1. Pr2Mn3Si2S13 [No. 14]: ML-r2SCAN meta-GGA bulk modulus 51 GPa
2. barium iron ruthenium silicide Ba2Fe3RuSi4 [No. 1], (1-12) surface: ML-r2SCAN meta-GGA surface energy 1.0 J/m2